Machine-learning estimates for possibly hypothetical materials (not first-principles results).

Calculations on In2Cr5Ti [P-4m2] with ML-r2SCAN yield a lattice vibrational free energy at 1000 K of -392 meV per atom.

With ML-r2SCAN, we obtain for SnP2O4 [P21/c] a lattice vibrational free energy at 1000 K of -209 meV per atom.

With ML-r2SCAN, we obtain for Er2SrSi3O10 [P2_1/m] a lattice vibrational free energy at 1000 K of -181 meV per atom.

With ML-r2SCAN, we obtain for Au9Pt2Pd18In6 [P-3m1] a lattice vibrational free energy at 1000 K of -486 meV per atom.